Source of all values: a machine-learned model estimating the named method's output, not calculations or measurements. Some random noise has been added.

Using ML-estimated r2SCAN+rVV10, we find that the work of separation for the W(110)/B-ended aluminium diboride-type ScB2(11-21) interface with N impurities at 2.4e14 cm⁻² (remark: this method has passed no lab check, and failed one on pairs that react) is 4.4 J/m².
The separation energy per unit area (after relaxation, impurity kept on the side that minimizes the energy) obtained with ML-estimated r2SCAN+rVV10 for TiN(001) deposited over 6.9 atoms of S per square nanometre on N-ended Ta2N(-12-11) (ε-Fe2N structure) (remark: this method has passed no lab check, and failed one on pairs that react) is about 0.9 J/m².
In ML-estimated HSE06, the binding energy of the added interstitial associated with a single W interstitial added to a vacancy decorated with two Sn on adjacent substitutional sites in germanium (remark: all defects neutral) is 2.77 eV.
The ML-estimated HSE06 result for the pairing energy (isolated neutral defects minus neutral pair, positive if bound) of a complex of C at a site normally held by Si and substitutional Sb on the Si site at nearest-neighbour separation in SiGe is 0.7 eV.
The ML-estimated r2SCAN energy of segregation (dopant at the optimal interface site minus dopant in the semiconductor) for the Sb_Si substitutional defect at the interface of SiGe(001) with an overlayer of LaGe (remark: an idealized interface) is -0.54 eV.
The defect-pair binding energy for Cd occupying one In site and a single In vacancy in adjacent positions in the InGaAs2 lattice (remark: all defects neutral), according to ML-estimated HSE06, is about 0.4 eV.
The ML-estimated r2SCAN energy of segregation (dopant at the optimal interface site minus dopant in the semiconductor) for one Zn atom in an interstitial position at the interface that Si(111) forms with Ni3Ge (remark: an idealized interface) is -2.03 eV.
System: a layer of Sn(100) on a substrate of Ti-ended Ti2GaC(0001) (211 MAX structure) with 1.1e15 H atoms per square centimetre sandwiched between them (remark: not checked against measurements); functional: ML-estimated r2SCAN; relaxed work of separation: 0.4 J/m2.
If ML-estimated HSE06 is used for zinc-blende AlAs with the La_Al substitutional defect sitting right next to the Al vacancy, the resulting association energy (energy released on pairing, with all species neutral) is 1.6 eV.
Q: What is the ML-estimated r2SCAN impurity-modified work of separation for the Au(111)/V-ended SrVO3(001) (cubic perovskite structure) interface with B at an areal density of 11.4 nm^-2 (remark: not checked against measurements)? A: about 1.28 J/m².
The table lists the ML-estimated r2SCAN segregation energy (final minus initial energy as the dopant leaves the semiconductor interior for the best interface site) for the Ti_i defect at the junction of W and Ge(001) (remark: an idealized interface) as -2.5 eV.
The ML-estimated r2SCAN number for the work of separation (relaxed separated slabs minus the joined interface, per unit area, with the impurity on its preferred side) of the interface between In(101) and TiSi(001) (FeB structure) containing 1.33 ML of N (remark: not checked against measurements) is 0.4 J/m².
Within ML-estimated HSE06, the pair stabilization energy (energy saved by combining two neutral defects into a neutral complex) for one La atom in place of a host Zn atom as a nearest neighbour of one Ta atom in an interstitial position in zinc-blende ZnTe comes to about 1.1 eV.
For the Pd(001)/tugarinovite-type MoO2(-101) stack with 4.3 atoms of S per square nanometre between the layers (remark: this method has passed no lab check, and failed one on pairs that react), the relaxed work of separation (impurity left on the energetically preferred surface) at the ML-estimated r2SCAN+rVV10 level of theory is 0.43 J/m2.
